Machine-learning estimates, not calculations

| Compound | Symmetry | System | Theory | Remark | Result |
|---|---|---|---|---|---|
| zincblende BAs | F-43m | Pd interstitial migration, +1 charge state | estimated r2SCAN | - | migration barrier 1.1 eV |
| HfSiO4 | I41/amd | Ba on Si's site next to S on O's site | ML-estimated HSE06 | - | association energy (> 0 is attractive) for neutral pair from neutral constituents 2.9 eV |
| Si | - | vanadium interstitial next to substitutional Se | surrogate HSE06 | - | association energy (> 0 is attractive) for neutral pair from neutral constituents 1.23 eV |
| β-Si3N4 | - | Ti-on-Si substitution next to a Ca-on-Si substitution | ML-estimated HSE06 | shallow levels aren't counted | (2-/3-) level relative to the valence band maximum 4.91 eV |
| polar orthorhombic HfO2 | Pca2_1 | Pd interstitial migration, +4 charge state | estimated HSE06 | - | migration barrier 3.02 eV |
| ZnO | - | Cu interstitial next to a N-on-O substitution | surrogate HSE06 | - | association energy (> 0 is attractive) for neutral pair from neutral constituents 2.11 eV |
| InGaZnO4 | P2/m | F interstitial next to a Zr-on-Zn substitution, chemically ordered alloy | ML-predicted HSE06 | - | association energy (> 0 is attractive) for Fermi level at the valence band maximum -0.05 eV |
| anatase TiO2 | I4_1/amd | F interstitial migration, +1 charge state | estimated HSE06 | - | migration barrier 2.07 eV |
| monoclinic Ga2O3 | - | K interstitial next to a S-on-O substitution | estimated HSE06 | shallow levels aren't counted | (5+/3+) level relative to the valence band maximum 0.87 eV |
| 2H-MoS2 | - | Y-on-Mo substitution next to a Ta-on-Mo substitution | ML-estimated HSE06 | - | association energy (> 0 is attractive) for (Ta(Mo)-Y(Mo))^{2-} formed from Ta(Mo)^{-} + Y(Mo)^{-} -0.48 eV |
| GaP | - | Si interstitial migration, +1 charge state | ML-predicted r2SCAN | - | migration barrier 1.01 eV |
| alpha-Al2O3 | - | native O interstitial next to the Cu interstitial | surrogate HSE06 | - | association energy (> 0 is attractive) for (Cu(i)-O(i))^{3+} formed from Cu(i)^{2+} + O(i)^{+} -0.05 eV |
| wurtzite BeO | P6_3mc | Li-on-Be substitution next to an In-on-Be substitution | estimated HSE06 | shallow levels aren't counted | (0/2-) level's depth below the conduction band minimum 1.72 eV |
| C | Fd-3m | substitutional Se next to substitutional As | ML-predicted HSE06 | - | association energy (> 0 is attractive) for Fermi level in the middle of the gap -0.9 eV |
| hexagonal La2O3 | P-3m1 | antisite La on the O sublattice next to a Ga-on-La substitution | ML-HSE06 | - | association energy (> 0 is attractive) for (Ga(La)-La(O))^{3-} formed from Ga(La)^{2-} + La(O)^{-} 1.62 eV |
| GaN | - | O interstitial next to a Si-on-Ga substitution | surrogate HSE06 | - | association energy (> 0 is attractive) for (Si(Ga)-O(i))^{-} formed from Si(Ga)^{+} + O(i)^{2-} 0.96 eV |